Estimated by a model fitted to DFT

crystal; space group; case; functional; remark; transition level above valence band (-1/-2) [eV]
monoclinic HfO2; P21/c; Ag occupying one Hf site with an interstitial F atom as its nearest neighbour; estimated HSE06; shallow levels aren't counted; 1.37